These calculated values have been blurred a little, so none is exact.

The predicted trap level Et − Ev (+/2+) for the Ca_{Al}–Li_{Al} center in AlN (remark: the host may rearrange around Ca_Al–Li_Al(+2); the host may rearrange around Ca_Al–Li_Al(+1)), using approximate DFT (r2SCAN), is about -0.11 eV.
Approximate hybrid DFT (HSE06) | the Be_{Ga}–Zr_{Ga} center in monoclinic Ga2O3 | trap level Et − Ev (0/+) | about 0.76 eV
The approximate PBE0 number for the trap level Et − Ev (-/0) of the Al_{Hf}–Ca_{Hf} center in monoclinic HfO2 (P21/c) (remark: the host may rearrange around Al_Hf–Ca_Hf(0); the host may rearrange around Al_Hf–Ca_Hf(-1)) is about 1.01 eV.
Using approximate PBE0, we find that the trap level Et − Ev (0/+) for the C_{Si}–F_{O} center in alpha-quartz SiO2 is 5.90 eV.
The trap level Et − Ev (2-/-) obtained with approximate PBE0 for F on O's site next to Hf on Al's site in α-Al2O3 (R-3c) is about 7.6 eV.
Based on approximate DFT (r2SCAN), the trap level Et − Ev (0/+) for the S_{Si}–Sb_{Si} center in Si is estimated at 1.08 eV.
Modelling the Al_{Si}–Mg_{Si} center in quartz (SiO2) (P3221) with approximate DFT (r2SCAN), one finds that the trap level Et − Ev (2-/-) is 2.10 eV.
According to approximate PBE0, the trap level Et − Ev (0/+) for N_{O} in alpha-quartz SiO2 equals 1.8 eV.
For the N_{O}–H_{i} center in rutile SnO2 (P42/mnm), we find the approximate PBE0 trap level Et − Ev (+/2+) to be about 0.5 eV.
We consider the B_{Al}–N_{i} center in AlN, for which the approximate PBE0 trap level Et − Ev (-/0) is 3.5 eV.
Note on C on Ga's site next to S on N's site in wurtzite GaN (P63mc): trap level Et − Ev (+/2+) with approximate DFT (r2SCAN) is about 1.5 eV.
The approximate hybrid DFT (HSE06) trap level Et − Ev (2-/-) for the Sn_{Si}–Zn_{Si} center in Si is 1.0 eV.
Method: approximate hybrid DFT (HSE06); property: trap level Et − Ev (-/0); structure: Mo on W's site next to N on Se's site in 2H-WSe2 (P63/mmc); value: about 0.5 eV.
Our approximate DFT (r2SCAN) estimate of the trap level Et − Ev (2-/-) for the C_{O}–In_{Ga} center in monoclinic Ga2O3 is 2.94 eV.
The trap level Et − Ev (3-/-) that approximate DFT (r2SCAN) assigns to In on Hf's site next to Mg on Hf's site in monoclinic HfO2 (P21/c) is about 0.75 eV.
For the Sr_{La}–H_{i} center in A-La2O3, we find the approximate PBE0 trap level Et − Ev (2-/0) to be about 4.14 eV.
